Machine-learning estimates, not calculations

Calculations on lanthanum hopping via vacancies in Co (space group P63/mmc) (hcp, on Co's site, paired with a vacancy of Co) with surrogate r2SCAN yield a kinetic barrier to long-range diffusion of 1.53 eV. Calculations on Fe on B's site next to a vacancy of N in h-BN with ML-HSE06 (remark: shallow levels aren't counted) yield a E(+1/0) − E_VBM of 1.46 eV. With ML-HSE06, we obtain for La on the Mg sublattice directly beside the Ag_Mg substitutional defect in rock-salt MgO an energy gain upon Ag_Mg(0) + La_Mg(+1) → Ag_Mg–La_Mg(+1) of 0.13 eV. With surrogate HSE06, we obtain for the In monovacancy next to the Ti_Zn substitutional defect in crystalline InGaZnO4, with Ga and Zn ordered in rows a binding energy (positive if they attract) (Ti_Zn(+2) + v_In(0) → Ti_Zn–v_In(+2)) of 0.22 eV. With ML-HSE06, we obtain for the Cu interstitial next to Hf at a site normally held by Ga in wurtzite GaN (remark: shallow levels aren't counted) a +2/0 thermodynamic level (from VBM) of 2.5 eV. Calculations on Mo hopping via vacancies in Ag (space group Fm-3m) (fcc, on Ag's site, paired with a vacancy of Ag) with surrogate r2SCAN yield an activation energy for migration of 0.72 eV. With ML-predicted HSE06, we obtain for the Se-on-O substitution with the Si_Zr substitutional defect as its nearest neighbour in monoclinic ZrO2 a binding energy associated with Se_O(0) + Si_Zr(-2) → Se_O–Si_Zr(-2) of 0.95 eV. With estimated HSE06, we obtain for a complex of an Al_Si substitution and an extra, interstitial Cr atom in β-Si3N4 a charge-conserving binding energy for Al_Si(0) + Cr_i(+2) → Al_Si–Cr_i(+2) of 1.68 eV. With estimated HSE06, we obtain for the V_C-N_i complex in diamond (remark: shallow levels aren't counted) a location of ε(-1/-2) above the valence band edge of 4.64 eV. With ML-r2SCAN, we obtain for diffusing Sn interstitials in charge state +1 in Si (diamond-cubic) a migration barrier of 1.07 eV. Calculations on a nearest-neighbor pair of interstitial O and an extra, interstitial N atom in β-Ga2O3 with ML-predicted HSE06 yield a complex binding energy for total charge -3 of 0.04 eV. Calculations on the +3 state of N atom at an interstitial site in 4H-SiC with ML-r2SCAN yield a diffusion barrier of 1.67 eV. With surrogate r2SCAN, we obtain for interstitially diffusing Ti with charge +3 in In2O3 (space group Ia-3) (bixbyite) an energy barrier for diffusion (excluding formation) of 1.47 eV. With ML-predicted HSE06, we obtain for C replacing a Ti atom next to an extra, interstitial Cu atom in rutile TiO2 (space group P42/mnm) (remark: shallow levels aren't counted) a location of ε(+3/+2) above the valence band edge of 0.42 eV. With estimated HSE06, we obtain for the Zr_Si substitutional defect paired with a single Sc atom replacing Si at nearest-neighbour distance in low quartz (SiO2) (remark: shallow levels aren't counted) a ε(0/-1) referenced to the valence band edge of 1.9 eV. With ML-predicted HSE06, we obtain for Zn substituting for W next to a Cl_i interstitial in 2H-WSe2 a binding energy (positive if they attract) (Zn_W(-2) + Cl_i(+1) → Zn_W–Cl_i(-1)) of 1.49 eV. Calculations on the nearest-neighbour pair of a single Ga atom replacing N and Ga on the Al sublattice in wurtzite AlN with ML-predicted HSE06 yield a binding energy (positive if they attract) (Ga_Al(0) + Ga_N(+2) → Ga_Al–Ga_N(+2)) of 0.53 eV. With ML-estimated HSE06, we obtain for the Ca_Al-Si_O pair in α-Al2O3 a E_B (neutral) of 3.35 eV. With ML-estimated HSE06, we obtain for the F_O substitutional defect adjacent to S on the O sublattice in hexagonal La2O3 (remark: shallow levels aren't counted) a thermodynamic charge transition level (+1/-1) from the valence band of 4.9 eV. Calculations on substitutional Na on the Zr site paired with one C atom in place of a host Zr atom at nearest-neighbour distance in HfZrO4 (space group Pc) (an ordered alloy) with surrogate HSE06 yield a charge-conserving binding energy for C_Zr(+1) + Na_Zr(0) → C_Zr–Na_Zr(+1) of 1.52 eV. Calculations on a nearest-neighbor pair of a Re_Sr substitution and substitutional niobium on the strontium sublattice in tetragonal SrTiO3 with estimated HSE06 yield a complex binding energy, Nb_Sr(+1) + Re_Sr(+1) → Nb_Sr–Re_Sr(+2) of 0.36 eV. With ML-estimated HSE06, we obtain for a La atom occupying an In site next to Zn at an In site in In0.5Ga0.5As, with In and Ga in alternate (001) planes (the real alloy is mostly random) a binding energy, neutral complex from neutral partners of 0.06 eV. Calculations on substitutional S on the O sublattice beside substitutional Al on the Ge sublattice in alpha-quartz GeO2 (space group P3121) with ML-estimated HSE06 yield a binding energy (positive if they attract) (Fermi level at the host's own trapped hole's level) of 3.17 eV. Calculations on Mg on the Hf site next to Mo on the Hf site in monoclinic HfO2 with surrogate HSE06 (remark: shallow levels aren't counted) yield a E(-2/-3) − E_VBM of 5.04 eV.